# Neural-network predictions for real and hypothetical materials

ML-HSE06 run on Li2SiS3 (10-1) in P2_1/c, monoclinic, from the bulk band edges finished: VBM depth below vacuum = 6.56 eV
ML-r²SCAN+U+rVV10 run on MnSrCl4 in I4_1/a, tetragonal finished: formation enthalpy = -2.22 eV atom⁻¹